Estimated by a model fitted to DFT

Crystal; Space group; System; Functional; Binding energy (attraction positive) for Mn_Hf(-2) + Mn_i(0) → Mn_Hf–Mn_i(-2) [eV]
HfO2; Pca21; Mn_Hf-Mn_i complex; estimated HSE06; 0.97